* Os/InGaAs2(001) contact: ML-r2SCAN meta-GGA interfacial energy σ 1.84 J/m2
* Zr(10-10)/Sc2Si2O7(110) stack: ML-r2SCAN+rVV10 with HSE06 band edges (remark: this method failed a lab check) ΦBn 1.18 eV
* amorphous In50Al32Mg11Si7 oxide: ML-r2SCAN+rVV10 (remark: a learned potential made the glass) density 5.12 g/cm³
* TaHoN2 (Pnma): ML-DFT (PBEsol) bulk elastic modulus 246 GPa
* β-Al0.75In0.5Ga0.75O3/β-AlIn0.5Ga0.5O3 on β-Ga2O3(010): an ML model of a dielectric-dependent hybrid+SOC (remark: this method failed a lab check) conduction-band offset (β-AlIn0.5Ga0.5O3 minus β-Al0.75In0.5Ga0.75O3) 0.08 eV
* Sc2Pt/InP(100) contact: ML-r2SCAN with HSE06 band edges (remark: this method failed a lab check) ΦBn 0.15 eV
* In2CeCs2As4 (C2/m): ML-r2SCAN+rVV10 enthalpy of formation -0.82 eV atom⁻¹
* junction between InP0.9375As0.0625 and GaAs on GaAs(110): ML-HSE06+SOC (remark: this method failed a lab check) conduction-band offset (GaAs minus InAs0.0625P0.9375) 0.14 eV
* Ru(10-10)/1L-WS2: ML-r2SCAN+rVV10 Wad (unrelaxed) 1.57 J/m2
* amorphous bismuth tantalum titanium lanthanum oxide (Ta/(Bi+Ta+Ti+La) = 0.37, Ti/(Bi+Ta+Ti+La) = 0.17, La/(Bi+Ta+Ti+La) = 0.05): ML-r2SCAN+rVV10 (remark: a learned potential made the glass) Young's modulus (Y) 73 GPa
* Rh4TcO8 (R-3m): ML-r2SCAN meta-GGA plasma frequency 1.38 eV
* CuNaTe (P4/nmm): ML-r2SCAN meta-GGA (remark: without LO-TO splitting) maximum zone-center phonon frequency (no LO-TO splitting) 171 cm⁻¹
* Ca3Hg3As4S16 (Cmc2_1): ML-r2SCAN meta-GGA modulus of rigidity (G) 11.3 GPa
* CoMn2GeP4S15 (C2), arsenic substitutional on sulfur, in the growth environment that most promotes this defect: ML-r2SCAN with HSE06 band edges (remark: further charges may be stable) midgap formation energy 1.45 eV
* a-Se-Ge-Sb-Ta (13 at.% Ge, 11 at.% Sb and 8 at.% Ta, balance Se): ML-r2SCAN+D3 (remark: a learned potential made the glass) energy of formation (E_form) -0.27 eV atom⁻¹
* Li3Sb(110) on top of LiZnN(100): ML-r2SCAN+rVV10 with HSE06 band edges valence-band offset (Li3Sb minus LiZnN) 0.88 eV